Estimates, from a fitted model

For each compound: ML-estimated total thermal conductivity [W/(m K)]; ML-estimated Debye characteristic temperature [kelvins]; ML-estimated atomic volume [Å³ per atom]
YAgSe2 1.0 215 24.8
NbSbSn 7.2 296 21.6
KSm(TeO<sub>4</sub>)<sub>2</sub> 2.5 343 14.49
CrSiSe<sub>3</sub> 2.0 262 22.0
Nb0.67Ta0.33S2 10 276 19.40
Fe<sub>2</sub>Ge<sub>2.78</sub>Si<sub>0.22</sub> 1.8 414 13.90
Hg2Te3S5 0.74 158 26.1
Li<sub>3</sub>FeF<sub>6</sub> 3.3 500 10.23
Ca<sub>6</sub>HfS<sub>8</sub> 2.6 361 23.4
AgRbSe 0.9 176 28.4
monoclinic VO<sub>3</sub> (space group P2<sub>1</sub>/m) 4.6 446 12.22
HfGe<sub>2</sub>As<sub>4</sub> 2.2 273 21.2
CuTa<sub>0.77</sub>Bi<sub>0.23</sub>S<sub>2</sub> 1.0 238 18.85
Nb2PdS6 13 269 18.96
BeSiP<sub>2</sub> 65 657 16.54
Cl<sub>2</sub>Cu<sub>2</sub>O<sub>2</sub>Pd 3.1 237 16.03
Cu<sub>3</sub>NbS<sub>3.93</sub>Se<sub>0.07</sub> 3.8 289 20.4
Bi7As4 6.4 152 30.0
EuBr<sub>2</sub> 1.0 162 31.8
Ge<sub>0.7</sub>Pb<sub>0.3</sub> 3.9 219 27.1
Sr4ErB3O10 1.6 409 13.47
Nb3TlP4S5 2.8 298 19.33
Li<sub>2.96</sub>Na<sub>0.04</sub>Ca<sub>2</sub>BiO<sub>6</sub> 2.5 450 11.58
cubic Sm<sub>3</sub>Fe<sub>5</sub>O<sub>12</sub> (space group Ia-3d) 5.1 504 12.22
Mg<sub>2</sub>Ge<sub>0.7</sub>Si<sub>0.3</sub> 3.9 498 21.6
V<sub>2</sub>P<sub>4</sub>Te<sub>13</sub> 1.1 141 29.2
AgSe<sub>2</sub> 5.9 186 22.7
GaCo2Br7 1.3 144 28.3
monoclinic CsF<sub>5</sub>Zr (space group P2<sub>1</sub>/c) 1.2 215 17.45
Ti2GdNaO6 2.0 561 11.46
S<sub>2</sub>Ge<sub>0.8</sub>Si<sub>0.2</sub> 2.9 264 24.1
Pd<sub>2</sub>AlCu 80 368 13.60